# A fitted model's guesses for known or invented materials (not calculations)

1. Au2 Er1 Zr1 (Amm2): ML-r2SCAN colour CIELAB (L*) 78.7
2. Ni2 Se1 (I4mm): ML-r2SCAN lowest plasma frequency 3.16 eV
3. As1 N3 Ti4 (P6_3/mmc): ML-r2SCAN lowest plasmon 16.1 eV
4. CuZn(110) on TiB(101) (FeB structure): ML-r2SCAN+rVV10 (remark: this method failed a lab check) work of adhesion (at most twice the metal's surface energy) 3.21 J/m²
5. Nb2 O8 Sr3 (R-3m): ML-HSE06 reflectance below the gap 0.085
6. Er1 F14 Fe2 In5 (P2_1): ML-r2SCAN+rVV10 shifted to the HSE06 gap onset of direct absorption at 10 per μm 4.04 eV
7. Y3Rh2IrGa3 (Cm): ML-r2SCAN elastic constant (C44) 47.0 GPa
8. Al3 Hf1 Mn4 (P4/mmm): ML-r2SCAN interband ε2 (1.5 eV) 24.2